Provenance: each value below was estimated by a machine-learned model emulating the named method, and none was calculated or measured. Some random noise has been added.

ML-estimated r2SCAN predicts the energy of segregation (dopant at the optimal interface site minus dopant in the semiconductor) for a single chlorine interstitial located at the Si(001)/amorphous Sc₀.₉Hf₀.₁O₁.₅₅ boundary (remark: an idealized interface; a learned potential made the glass) to be -6.81 eV.
Modelling interstitial chromium at the interface that Si(110) forms with Er₃Si₅ (AlB2 type with ordered vacancies) (remark: an idealized interface) with ML-estimated r2SCAN, one finds that the interfacial segregation energy is -2.5 eV.
The entry for Pt on Ga's site next to interstitial Co in zinc-blende GaAs (F-43m) records the ML-estimated HSE06 pair binding energy for neutral pair from neutral constituents (positive = bound) as 1.3 eV.
The predicted binding energy (positive if they attract) (between neutral defects) for the Mo_i–Li_B center in h-boron nitride (P63/mmc, No. 194), using ML-estimated HSE06, is 6.4 eV.
In the case of the Cu(111)/WSi₂(001) interface after the addition of nitrogen at a coverage of 0.33 ML (remark: not checked against measurements), the relaxed interfacial work of separation from ML-estimated r2SCAN is 2.3 J m⁻².
At the ML-estimated HSE06 level, the neutral-pair binding energy (positive when the pair is more stable than its separate neutral parts) for a pair of adjacent defects in 1L-MoS₂ comprising a single vanadium adatom and an extra niobium atom on the monolayer is 2.7 eV.
Next is S on a lattice site neighboring W on a lattice site in diamond cubic silicon, where ML-estimated HSE06 puts the binding energy E_b for neutral pair from neutral constituents (isolated defects minus complex) at about 1.9 eV.
Based on ML-estimated r2SCAN, the relaxed work of separation (cost per unit area of detaching the film, with the impurity on the more favourable face) for Nb(110) in contact with V₂C(111) across an interface containing sulfur impurities at 7.8e14 cm⁻² (remark: not checked against measurements) is estimated at 1.82 J m⁻².
With ML-estimated r²SCAN+rVV10, the relaxed film-substrate work of separation for an overlayer of In(101) on LiF(110) with carbon at 3/4 monolayer coverage at the buried interface (remark: this method failed a lab check: a work of adhesion's change between two substrates) is about 0.6 J m⁻².
For Al on Zn's site next to interstitial O in wurtzite ZnO (P63mc), we find the ML-estimated HSE06 E_b (positive = bound) for neutral defects to be 1.3 eV.
Based on ML-estimated r2SCAN, the segregation energy for magnesium occupying one Si site at an interface site in the alpha-FeSi₂ (tetragonal)/Si(001) stack (remark: an idealized interface) is estimated at about -3.7 eV.
For a system consisting of Be on Ti's site next to interstitial Ta in tetragonal SrTiO3 (I4/mcm), the ML-estimated HSE06 complex binding energy (isolated defects minus complex) for neutral pair from neutral constituents is about 8.2 eV.
For the Cu-P pair (Cu_{Sn}–P_{O}) in α-SnO, we find the ML-estimated HSE06 pairing energy for neutral pair from neutral constituents (energy released on pairing) to be 0.9 eV.
For a system consisting of In(101) on rock salt-type TaN(110) with a sheet density of 1.4e15 chlorine atoms per cm² between them (remark: not checked against measurements), the ML-estimated r2SCAN interfacial work of separation (both surfaces relaxed, impurity retained by the one that binds it more strongly) is 1.9 J m⁻².
